Calculated results with some random noise added

polar orthorhombic HfO₂, Ti hopping between interstitial positions, net charge +4 | approximate hybrid DFT (HSE06) | migration energy along [0 0 1]: 2.83 eV